| Formula | Space group | Method | Width of hyperbolic range [eV] |
|---|---|---|---|
| Na2SiHg24Pt2Rh | Pmn21 | ML-r2SCAN meta-GGA | 0.000 |
| orthorhombic Ga3LaMg2 | #65 | ML-r2SCAN meta-GGA | 0.000 |
| VSi | I41/amd | ML-r2SCAN meta-GGA | 0.000 |
| orthorhombic AgTi2Si | #38 | ML-r2SCAN meta-GGA | 0.000 |
| tetragonal InMnPt2 | #139 | ML-r2SCAN meta-GGA | 0.000 |
| tetragonal Ga2PtTi2 | #127 | ML-r2SCAN meta-GGA | 0.000 |
| tetragonal PtWTa6 | #139 | ML-r2SCAN meta-GGA | 0.000 |
| tetragonal Co2YB2 | #139 | ML-r2SCAN meta-GGA | 0.000 |
| tetragonal GdY2O2 | #139 | ML-r2SCAN meta-GGA | 0.056 |
| monoclinic Rh3Zr2Si5 | #15 | ML-r2SCAN meta-GGA | 0.000 |
| orthorhombic Rh4Ca3Ba8S | #63 | ML-r2SCAN+rVV10 | 0.000 |
| orthorhombic Cu2Zr2Mg6YLa2 | #25 | ML-r2SCAN meta-GGA | 0.000 |
| orthorhombic Rh3Ir3Co4Zn2Sr | #36 | ML-r2SCAN meta-GGA | 0.000 |
| tetragonal Pt3Ni5Nb2Y12 | #139 | ML-r2SCAN meta-GGA | 0.000 |
| monoclinic La10Ge15B2Ir2 | #5 | ML-r2SCAN meta-GGA | 0.000 |
| tetragonal SrGe2Zn2 | #139 | ML-r2SCAN meta-GGA | 0.002 |
| hexagonal CrBaS3 | #194 | ML-r2SCAN+U | 0.000 |
| rhombohedral GaCoPdSr | #160 | ML-r2SCAN meta-GGA | 0.076 |
| rhombohedral Pt8Zn9Al3Mn6Y2 | #166 | ML-r2SCAN meta-GGA | 0.000 |
| Ca2PdZn4Si3 | Cm | ML-r2SCAN meta-GGA | 0.001 |
| Mg2PdSc2 | Ibam | ML-r2SCAN meta-GGA | 0.000 |
| trigonal In2Ti3RhY2 | #164 | ML-r2SCAN meta-GGA | 0.000 |
| hexagonal In2Mg3Ca3Ge | #189 | ML-r2SCAN meta-GGA | 0.020 |
| tetragonal ZnAgHgPd | #99 | ML-r2SCAN meta-GGA | 0.000 |